Learned estimates of DFT results for materials that may not exist (not simulated directly):

* GaN–a-GaScO₃ interface: ML-r2SCAN with hybrid band edges (remark: a learned potential made the glass; this method failed a lab check) conduction-band offset ΔE_c (GaScO₃ relative to GaN) 1.18 eV
* La3CrSi6As7 (Cm): ML-r2SCAN+rVV10 predicted band gap 0.00 eV